Estimated by a model fitted to DFT

Formula & Method & Remark & Work of separation [J/m²] \\
\hline
Fm-3m Pd(100) on Fm-3m PbSe(100) & ML-estimated r2SCAN+rVV10 & this method failed a lab check: work of separation & 2.06 \\
interface between Sn (100) and TiAl-terminated Ti$_3$AlC (001) & ML-estimated r2SCAN+rVV10 & this method has passed no lab check, and failed one on pairs that react & 2.12 \\
Ti$_4$O$_5$ (100) (I4/m)/ZrRu (111) (Pm$\bar{3}$m) & ML-estimated r2SCAN+rVV10 & - & 3.57 \\
LaScO$_3$ (100) (Pnma)/KBr (110) (Fm$\bar{3}$m) & ML-estimated r2SCAN+rVV10 & - & 0.51 \\
VN (100) (Fm$\bar{3}$m)/Zr$_2$Si (211) (I4/mcm) & ML-estimated r2SCAN+rVV10 & - & 3.03 \\
I4/mmm Mn2Au(110) on I4/mcm Mo5Ge3(110) & ML-estimated r2SCAN+rVV10 & - & 3.15 \\
TiTc (100) (Pm$\bar{3}$m)/MoB (001) (I4$_1$/amd) & ML-estimated r2SCAN+rVV10 & - & 5.91 \\
Sn (100) (I4$_1$/amd)/NaNO$_3$ (11$\bar{2}$0) (R$\bar{3}$c) & ML-estimated r2SCAN+rVV10 & this method failed a lab check: work of separation & 0.3 \\